Estimated by a model fitted to DFT

HfO2 (space group Pca21), nearest-neighbor pair of a Hf_i interstitial and Mn substituting for Hf by estimated HSE06 => charge-conserving binding energy for Mn_Hf(-3) + Hf_i(0) → Mn_Hf–Hf_i(-3) 1.68 eV
alpha-Al2O3, first-neighbour pair formed by P occupying one O site and a single O vacancy by estimated HSE06 => defect-pair binding energy for P_O(-1) + v_O(+1) → P_O–v_O(0) 1.48 eV
alpha-quartz SiO2, substitutional B on the Si sublattice paired with a Fe atom at an interstitial site by ML-estimated HSE06 => E_B (neutral) 4.28 eV